Surrogate-model predictions

[estimated r²SCAN+rVV10] film of AuSn4(010) on CaTe(100) (remark: this method failed a lab check: work of separation): work per unit area to separate the interface into two free surfaces = 0.6 J/m^2
[estimated r²SCAN+rVV10] film of CdP2(100) on NaMgF3(101): work per unit area to separate the interface into two free surfaces = 0.53 J/m^2
[estimated r²SCAN+rVV10] film of Bi3Se4(0001) on TlCl(100) (remark: this method failed a lab check: work of separation): work per unit area to separate the interface into two free surfaces = 0.2 J/m^2
[estimated r²SCAN+rVV10] AgMg(110) on Ti-ended Ti2AlN(0001) (211 MAX structure) (remark: this method has passed no lab check, and failed one on pairs that react): reversible work per unit area to separate the interface into two free surfaces = 3.29 J/m^2